Surrogate-model predictions

Calculations on the nearest-neighbour configuration of Fe at an interstitial site and C substituting for O in corundum (Al2O3) with ML-predicted HSE06 (remark: shallow levels aren't counted) yield a charge transition level (+1/0) below the conduction band minimum of 4.32 eV.